# Properties predicted by machine learning

Within ML-r²SCAN+rVV10, the rhombohedral CuAlO2(01-12)/Ta2O5(100) interface (remark: this method failed a lab check) is found to have a work of separation of 1.52 J m-2.
Within ML-r²SCAN+rVV10, the Sb2S3(100)/PdS2(001) interface (remark: this method failed a lab check) is found to have a work of separation of 0.31 J m-2.
Within ML-r²SCAN+rVV10, the TbZn(110)/MgAl2C2(0001) interface, fit 2 (remark: this method failed a lab check) is found to have a work of separation of 1.49 J m-2.
the Zr5Te6(11-20)/Cs2TeCl6(111) interface was studied in ML-r²SCAN+rVV10 (remark: this method failed a lab check), where its work of separation equals 0.70 J m-2.
Within ML-r²SCAN+rVV10, the TiAl3(001)/TiO2(112) [I41/amd] interface (remark: this method failed a lab check) is found to have a work of separation of 2.01 J m-2.
the NbTe4(100)/InF3(01-12) interface was studied in ML-r²SCAN+rVV10 (remark: this method failed a lab check), where its work of separation equals 0.40 J m-2.
R-3 CaSnO3(0001) on F-43m InAs(111)A was studied in ML-r²SCAN+rVV10 (remark: this method failed a lab check), where its work of separation equals 0.81 J m-2.
the Tm2O3(110)/RbHoSe2(0001) interface, fit 2 was studied in ML-r²SCAN+rVV10 (remark: this method failed a lab check), where its work of separation equals 0.46 J m-2.
Within ML-r²SCAN+rVV10, R-3m RbSmSe2(11-20) on F-43m ZnTe(110) (remark: this method failed a lab check) is found to have a work of separation of 0.50 J m-2.
Within ML-r²SCAN+rVV10, the Fe(110)/Ba2MgWO6(110) interface (remark: this method failed a lab check) is found to have a work of separation of 1.49 J m-2.
Ibam SiSe2(110) on I-42d AgInS2(110) was studied in ML-r²SCAN+rVV10 (remark: this method failed a lab check), where its work of separation equals 0.20 J m-2.
the ThNi2(10-11)/Ge2ON2(010) interface was studied in ML-r²SCAN+rVV10 (remark: this method failed a lab check), where its work of separation equals 3.40 J m-2.
Within ML-r²SCAN+rVV10, the TmTl(100)/TmN(100) interface (remark: this method failed a lab check) is found to have a work of separation of 2.02 J m-2.
F-43m CuCl(110) on Pm-3m SrTiO3(110) was studied in ML-r²SCAN+rVV10 (remark: this method failed a lab check), where its work of separation equals 0.90 J m-2.
Within ML-r²SCAN+rVV10, the WB2(0001)/Co2MnSi(111) interface (remark: this method failed a lab check) is found to have a work of separation of 5.35 J m-2.
P-6m2 MoP(10-10) on Fm-3m ThN(100) was studied in ML-r²SCAN+rVV10 (remark: this method failed a lab check), where its work of separation equals 2.78 J m-2.
the LiI(100)/BaAu2O4(112) interface was studied in ML-r²SCAN+rVV10 (remark: this method failed a lab check), where its work of separation equals 1.26 J m-2.
Within ML-r²SCAN+rVV10, the hexagonal Co(10-10)/YScO3(001) interface, fit 2 (remark: this method failed a lab check) is found to have a work of separation of 1.85 J m-2.
P-6m2 GaSe(0001) on P6/mmm NdGa2(10-12) was studied in ML-r²SCAN+rVV10 (remark: this method failed a lab check), where its work of separation equals 0.92 J m-2.
Within ML-r²SCAN+rVV10, P-3m1 Ag2F(10-10) on P63mc BeO(11-20) (remark: this method failed a lab check) is found to have a work of separation of 1.15 J m-2.
Within ML-r²SCAN+rVV10, the PaAs2(001)/TiO2(101) [P42/mnm] interface (remark: this method failed a lab check) is found to have a work of separation of 0.97 J m-2.
Within ML-r²SCAN+rVV10, the AgAlSe2(101)/TiB(001) interface (remark: this method failed a lab check) is found to have a work of separation of 2.25 J m-2.
Pbcn BiVO4(010) on Ia-3 Y2O3(110) was studied in ML-r²SCAN+rVV10 (remark: this method failed a lab check), where its work of separation equals 1.29 J m-2.
the Ra(110)/CaGa4O7(20-1) interface was studied in ML-r²SCAN+rVV10 (remark: this method failed a lab check), where its work of separation equals 1.98 J m-2.
the Bi2O2Te(112)/KErTe2(10-14) interface was studied in ML-r²SCAN+rVV10 (remark: this method failed a lab check), where its work of separation equals 0.71 J m-2.
Within ML-r²SCAN+rVV10, the RbN3(100)/TiGa3(101) interface (remark: this method failed a lab check) is found to have a work of separation of 0.71 J m-2.
the BaTe(100)/hexagonal CdS(10-10) interface was studied in ML-r²SCAN+rVV10 (remark: this method failed a lab check), where its work of separation equals 0.52 J m-2.
Within ML-r²SCAN+rVV10, the Ta4N5(100)/SrO(100) interface (remark: this method failed a lab check) is found to have a work of separation of 1.32 J m-2.
Within ML-r²SCAN+rVV10, the LiCl(100)/CaO(100) interface, fit 2 (remark: this method failed a lab check) is found to have a work of separation of 0.41 J m-2.
Within ML-r²SCAN+rVV10, P-43m Cu3NbS4(100) on I41/amd Mg2NF(001) (remark: this method failed a lab check) is found to have a work of separation of 0.97 J m-2.
Within ML-r²SCAN+rVV10, Pm-3m LuMg(100) on I-42d AgAlSe2(101) (remark: this method failed a lab check) is found to have a work of separation of 2.33 J m-2.
Within ML-r²SCAN+rVV10, P63/mmc MoTe2(0001) on Fm-3m BaS(100) (remark: this method failed a lab check) is found to have a work of separation of 0.34 J m-2.